Machine-learning estimates, not calculations

{"formula": "GaN", "sg": "P63mc", "case": "Zr migration by the vacancy mechanism, wurtzite, on Ga's site, paired with a vacancy of Ga, charge -2", "xc": "surrogate hybrid DFT (HSE06)", "migration barrier [eV]": 2.45}